Approximate values: calculated results with some random noise added.

With exchange and correlation described by approximate HSE06 hybrid DFT, the E_CBM - E(3+/5+) for the (N_O–H_i) defect complex in cubic Sc2O3 (Ia-3) (remark: N_O–H_i(+5) may not be converged) is 4.6 eV.
The conduction band offset of PbBi2Te4 with respect to GaTe obtained with approximate r2SCAN+rVV10 with HSE06 band edges for monolayer PbBi2Te4 stacked on monolayer GaTe is about -1.54 eV.
The approximate HSE06+SOC valence band offset of InAs with respect to In0.625Al0.375P for the InAs/Al0.375In0.625P heterojunction grown on InP(110) is about 0.59 eV.
Evaluating the E(2+/3+) - E_VBM for Si on Al's site next to a vacancy of O in rhombohedral LaAlO3 (R-3c) with approximate PBE0 gives about 4.1 eV.
